K3Al2As3 (space group P21/m), Si on Al's site; ML-HSE (remark: further charges may be stable); (0/+) CTL above the VBM 1.62 eV
AuGeAs (space group C2), H_i center; ML-HSE (remark: further charges may be stable); (0/+) CTL above the VBM 0.41 eV
NaVO2 (space group R3m), H_i center; ML-HSE (remark: further charges may be stable); (0/+) CTL above the VBM 1.37 eV
LiZrCuRh2S6 (space group P-1), Nb_Zr center; ML-HSE (remark: further charges may be stable); (0/+) CTL above the VBM 0.87 eV
FrCsPtSb2 (space group Cmcm), Te on Fr's site; ML-r2SCAN+rVV10 with HSE06 band edges (remark: further charges may be stable); (0/+) CTL above the VBM 0.63 eV
MoO2F2 (space group P63), F vacancy; ML-r2SCAN with HSE06 band edges (remark: further charges may be stable); (0/+) CTL above the VBM 3.22 eV
BaBi2O4 (space group C2/m), Ni_Bi center; ML-HSE (remark: further charges may be stable); (0/+) CTL above the VBM 0.53 eV
SrCaP2 (space group P-62m), S on P's site; ML-DD-RSH-CAM (remark: further charges may be stable); (0/+) CTL above the VBM 0.28 eV
CdSe (space group P6_3mc), F_Se center; ML-HSE (remark: further charges may be stable); (0/+) CTL above the VBM 1.58 eV
NaMg3Ga3N8 (space group Cm), V_N center; ML-HSE (remark: further charges may be stable); (0/+) CTL above the VBM 1.68 eV
ordered Cd0.75Zn0.25Te (space group I-42m), La_Zn center; ML-r2SCAN+rVV10 with HSE06 band edges (remark: further charges may be stable); (0/+) CTL above the VBM 1.68 eV
Cs3MgF5 (space group I4/mcm), Cs_i center; ML-r2SCAN with HSE06 band edges (remark: further charges may be stable); (0/+) CTL above the VBM 7.07 eV
GeO (space group P4_2/mmc), Ge_i center; ML-HSE (remark: further charges may be stable); (0/+) CTL above the VBM 0.75 eV
Zn2SeS (space group P3m1), Cu on Zn's site; ML-HSE (remark: further charges may be stable); (0/+) CTL above the VBM 0.01 eV
CuZn3InS5 (space group P1), In on Zn's site; ML-HSE (remark: further charges may be stable); (0/+) CTL above the VBM 2.16 eV
Li2Ba4(O2)5 (space group Cmm2), La_Ba center; ML-r2SCAN with HSE06 band edges (remark: further charges may be stable); (0/+) CTL above the VBM 2.74 eV
KHC4O4Cl2 (space group P1), O_i center; ML-DD-RSH-CAM (remark: further charges may be stable); (0/+) CTL above the VBM 2.13 eV
MgZn7Te8 (space group P41212), Te on Zn's site; ML-r2SCAN with HSE06 band edges (remark: further charges may be stable); (0/+) CTL above the VBM 0.48 eV
Cu2HgSiSe4 (space group I-42m), Mg on Cu's site; ML-HSE (remark: further charges may be stable); (0/+) CTL above the VBM 0.95 eV
Ca3SeS2 (space group P-3m1), As_Se center; ML-r2SCAN with HSE06 band edges (remark: further charges may be stable); (0/+) CTL above the VBM 0.45 eV
CsLiCeS3 (space group P2_1/m), Cs_i center; ML-HSE (remark: further charges may be stable); (0/+) CTL above the VBM 2.02 eV
NbVO5 (space group P2_1/c), H_i center; ML-HSE (remark: further charges may be stable); (0/+) CTL above the VBM 3.08 eV
CuAsSe2 (space group Pca2_1), V_Se center; ML-r2SCAN+rVV10 with HSE06 band edges (remark: further charges may be stable); (0/+) CTL above the VBM 0.29 eV
ordered In0.75Al0.25N (space group I-42m), N_Al center; ML-r2SCAN+rVV10 with HSE06 band edges (remark: further charges may be stable); (0/+) CTL above the VBM 1.49 eV